Machine-learning estimates, not calculations

HfZrO4 (hafnium zirconate) (#7), Na-Sr pair (Na_{Zr}–Sr_{Hf}), long-range-ordered alloy | ML-estimated DFT-HSE06 | binding energy (positive if they attract) (between neutral defects): 1.2 eV
zincblende aluminium arsenide, C-P pair (C_{As}–P_{As}) | estimated DFT-HSE06 | binding energy (positive if they attract) (C_As(-1) + P_As(0) → C_As–P_As(-1)): -0.01 eV
3C-carborundum, C-vacancy-assisted migration of C-site Nb, charge state -1 | surrogate DFT-r2SCAN | migration barrier: 5.1 eV
zincblende cadmium(II) telluride, Si_{i} diffusion, charge state 0 | ML-predicted DFT-r2SCAN | migration barrier: 0.57 eV
BN (F-43m), Ga on B's site next to O on N's site | estimated DFT-HSE06 | binding energy (positive if they attract) (Ga_B(0) + O_N(0) → Ga_B–O_N(0)): 1.76 eV
baddeleyite-type hafnium(IV) oxide, Ti-Cr pair (Ti_{Hf}–Cr_{i}) | ML-DFT-HSE06 | binding energy (positive if they attract) (Ti_Hf(0) + Cr_i(+2) → Ti_Hf–Cr_i(+2)): 0.54 eV
α-aluminum(III) oxide (#167), Mn-Ti pair (Mn_{Al}–Ti_{Al}) | ML-estimated DFT-HSE06 (remark: shallow levels aren't counted) | transition level above valence band (-1/-2): 6.8 eV
wurtzite GaN (P63mc), vacancy of Ga next to interstitial Cu | estimated DFT-HSE06 (remark: shallow levels aren't counted) | transition level above valence band (0/-1): 1.47 eV